The room-temperature ML-estimated band gap E_g of AgCdBiS3 comes to 1.0 eV. The material of interest, GaAgSeS, has an ML-estimated band gap of 2.26 electron-volts. Under ambient conditions, InAg1.75Sb4.3125As1.4375Se11 has an ML-estimated band gap energy of 0.81 eV. Cu4CsNb3O12 [C2/c] exhibits an ML-estimated forbidden gap of 2.49 eV.